Tl2Rh2USe6 (space group C2/m) was studied in ML-r²SCAN+rVV10, where its shear modulus equals 19.9 GPa. Within ML-RPBE, the (0001) surface of HfMnZn17 (space group R3m) is found to have an adsorption energy of Cl by RPBE of -1.29 eV.